Formula	Space group	Case	Theory	Remark	Result
K2Mn3V2O8(OH)2	C2/m, #12	at 300 K	ML-r²SCAN+U	-	phonon thermal diffusivity D_ph 1.08 mm²/s
YMn2In	Fm-3m, #225	-	ML-r2SCAN	-	average phonon frequency ⟨ω⟩ 128 cm⁻¹
Pb2(BO3)Br	P321, #150	Se_Br defect, in the growth that favours it most	ML-r²SCAN with HSE06 band edges	further charges may be stable	E_f(q = 0, E_F = E_VBM) 1.28 eV
MgHg2ZnSe4	I-4	-	ML-r²SCAN+rVV10	-	band gap pressure coefficient 45 meV/GPa